Crystal & Symmetry & Case & Functional & Surface energy [J/m2] \\
\hline
CaZnGe & Pnma & (031) surface & ML-r2SCAN meta-GGA & 0.94 \\
Ge₃TeSe₂ (10-1) & #11 & - & ML-r2SCAN+rVV10 & 0.26 \\